NaTlRuCl6 [C2], (11-1) surface by ML-r²SCAN+rVV10 → surface formation energy 0.20 J m⁻²